Machine-learning estimates for known or invented materials (not simulated directly):

ML-r2SCAN+rVV10 run on C16H12Cl2O4 (P-1, No. 2) finished: valence-band hole effective mass = 6.5 m₀
ML-r2SCAN+rVV10 run on Dy3H12Al2N2Se7 (P21, No. 4) finished: valence-band hole effective mass = 4.4 m₀
ML-r2SCAN+rVV10 run on ordered K0.25Rb0.75SnTe2S (Cc, No. 9) finished: valence-band hole effective mass = 2.29 m₀
ML-r2SCAN+rVV10 run on AgGaTe2 (P21/c) finished: valence-band hole effective mass = 0.52 m₀
ML-r2SCAN+U run on Ra2ScUO6 (Fm-3m, No. 225) finished: valence-band hole effective mass = 17.1 m₀
ML-r2SCAN run on Rb5SbO4F2 (Amm2, No. 38) finished: valence-band hole effective mass = 6.9 m₀
ML-r2SCAN+rVV10 run on Nd6Ge3Se14 (R-3, No. 148) finished: valence-band hole effective mass = 2.67 m₀
ML-r2SCAN+rVV10 run on RbKGeTe3 (C2/m, No. 12) finished: valence-band hole effective mass = 1.13 m₀
ML-r2SCAN+rVV10 run on LaYAg2Se4 (P2/m) finished: valence-band hole effective mass = 0.50 m₀
ML-r2SCAN+rVV10 run on LiTlCdBr6 (P312, No. 149) finished: valence-band hole effective mass = 2.05 m₀
ML-r2SCAN run on La2O3 (P-3m1) finished: valence-band hole effective mass = 1.97 m₀
ML-r2SCAN+rVV10 run on Cs3AlS3 (C2/m) finished: valence-band hole effective mass = 6.6 m₀
ML-r2SCAN+rVV10 run on Rb2ReBr4F2 (C2/m, No. 12) finished: valence-band hole effective mass = 4.6 m₀
ML-r2SCAN run on KSb (P21/c, No. 14) finished: valence-band hole effective mass = 1.80 m₀
ML-r2SCAN+rVV10 run on ordered TlIn0.75Al0.25S2 (P63/mmc, No. 194) finished: valence-band hole effective mass = 0.49 m₀
ML-r2SCAN+rVV10 run on Si6H7ClN2O2 (Pnc2, No. 30) finished: valence-band hole effective mass = 2.07 m₀